Approximate values: calculated results with some random noise added.

The approximate r²SCAN functional places the highest transition state energy for dopant hopping for vacancy-mediated As diffusion on the P sublattice in indium phosphide (1- charge state) at about 2.3 eV.
The approximate r2SCAN (Ansatz, on a learned potential's structure, mesh ang: 32) result for the mean segregation energy ΔE_seg per point defect of the iridium Σ11(113) boundary hosting hydrogen in interstitial void no. 1 is -0.06 eV.
Note that the approximate HSE06 metastable trap depth Ec − Et (7+/6+) for the F-C pair (F_O–C_O) in o-hafnium oxide (Pca21, #29) (remark: the host may rearrange around C_O–F_O(+7); C_O–F_O(+7) may not be converged) is about 3.63 eV.
In the approximate r2SCAN+rVV10 with HSE06 band edges description of Pna21 CdP2 (100) on an I41/amd In2S3 (001) substrate, the barrier height for electrons going from In2S3 to CdP2 is 2.2 eV.
